Surrogate-model predictions for real and hypothetical materials (not calculations).

| Formula | Symmetry | Functional | Result |
|---|---|---|---|
| AuGaSe₂ | I4̄2d, no. 122 | ML-r2SCAN | α_V/3 at 300 K 8.3 10⁻⁶/K |
| Ca₄MgHgAs₄ | P2₁, no. 4 | ML-r²SCAN, quasi-harmonic to first order | average linear CTE at 300 K (r2SCAN) 14.6 10⁻⁶/K |
| Pd₅GeSi | P4/mmm, no. 123 | ML-r²SCAN, quasi-harmonic to first order | average linear CTE at 300 K (r2SCAN) 12.0 10⁻⁶/K |
| Rb₂NiAs₆Se₁₂ | Pnma, no. 62 | ML-r²SCAN+rVV10 | α_V/3 at 300 K 20.9 10⁻⁶/K |
| MgFeHfVO6 | R3 | ML-r²SCAN, quasi-harmonic to first order | average linear CTE at 300 K (r2SCAN) 7.2 10⁻⁶/K |
| Ac3Au3As4 | I-43d | ML-r²SCAN, quasi-harmonic to first order | average linear CTE at 300 K (r2SCAN) 16.4 10⁻⁶/K |
| Na₂ReF₇ | C2/c, no. 15 | ML-r²SCAN, quasi-harmonic to first order | average linear CTE at 300 K (r2SCAN) 29.6 10⁻⁶/K |
| Ni₃Zn₂In | P4/mmm, no. 123 | ML-r²SCAN, quasi-harmonic to first order | average linear CTE at 300 K (r2SCAN) 15.4 10⁻⁶/K |
| Al₈Ge₃N₄ | R3̄m, no. 166 | ML-r2SCAN | α_V/3 at 300 K 7.8 10⁻⁶/K |
| TaMn₈Zn₃N₄ | R3̄m, no. 166 | ML-r2SCAN | α_V/3 at 300 K 12.4 10⁻⁶/K |
| Sr₆Zn₂O | P2₁/c, no. 14 | ML-r2SCAN | α_V/3 at 300 K 18.3 10⁻⁶/K |
| SrCaAlGa | P6₃/mmc, no. 194 | ML-r²SCAN, quasi-harmonic to first order | average linear CTE at 300 K (r2SCAN) 17.5 10⁻⁶/K |
| V₃Au₂N | P4₁32, no. 213 | ML-r²SCAN+rVV10, quasi-harmonic to first order | average linear CTE at 300 K (r2SCAN) 9.2 10⁻⁶/K |
| La₂SiSn₇Ir₁₄Pd₉ | Fm3̄m, no. 225 | ML-r2SCAN | α_V/3 at 300 K 9.5 10⁻⁶/K |
| Sr₂PtBiN | P4/mmm, no. 123 | ML-r²SCAN, quasi-harmonic to first order | average linear CTE at 300 K (r2SCAN) 13.9 10⁻⁶/K |
| Li₂CuNbS₄ | Pc, no. 7 | ML-r²SCAN+rVV10, quasi-harmonic to first order | average linear CTE at 300 K (r2SCAN) 15.1 10⁻⁶/K |
| Cr₃NiP₂ | Pmc2₁, no. 26 | ML-r²SCAN, quasi-harmonic to first order | average linear CTE at 300 K (r2SCAN) 13.1 10⁻⁶/K |
| GaTh₃N₅ | P4/ncc, no. 130 | ML-r²SCAN+rVV10, quasi-harmonic to first order | average linear CTE at 300 K (r2SCAN) 8.3 10⁻⁶/K |
| Lu₅Ta₆Si₇ | Pm, no. 6 | ML-r2SCAN | α_V/3 at 300 K 7.2 10⁻⁶/K |
| CrMn₃P₄ | Pm, no. 6 | ML-r²SCAN, quasi-harmonic to first order | average linear CTE at 300 K (r2SCAN) 13.4 10⁻⁶/K |
| SrAl₂ | I4₁/amd, no. 141 | ML-r²SCAN, quasi-harmonic to first order | average linear CTE at 300 K (r2SCAN) 14.6 10⁻⁶/K |
| HoY₇O₁₂ | C2/c, no. 15 | ML-r2SCAN | α_V/3 at 300 K 6.4 10⁻⁶/K |
| RbB₄O₆ | R3̄, no. 148 | ML-r²SCAN, quasi-harmonic to first order | average linear CTE at 300 K (r2SCAN) 11.3 10⁻⁶/K |
| Re₄Ni₃ | P4/nmm, no. 129 | ML-r²SCAN, quasi-harmonic to first order | average linear CTE at 300 K (r2SCAN) 6.9 10⁻⁶/K |